Formula  Space group  System  Method  Remark  Result
Bi$_{0.62}$N$_{0.22}$H$_{0.16}$ glass (ρ = 2.321 g/cm³)  -  -  ML-DFT-r2SCAN  a learned potential made the glass  static relative permittivity 25.9
monoclinic Cd4 O9 Ta2  P2$_{1}$/c  W$_{\mathrm{Ta}}$  ML-DD-RSH-CAM  further charges may be stable  transition level ε(1+/0) measured from the VBM 4.15 eV
amorphous Zr0.6Sn0.4O2 on 4H-SiC  -  -  ML-r²SCAN with hybrid band edges  a learned potential made the glass; this method failed a lab check  conduction-band offset ΔE$_{c}$ (Zr$_{0.6}$Sn$_{0.4}$O$_{2}$ relative to 4H-SiC) -0.54 eV
monoclinic Cs1 F4 H1 O1 Te1(001) surface  P2$_{1}$  -  ML-r²SCAN+rVV10  -  ionization energy 7.24 eV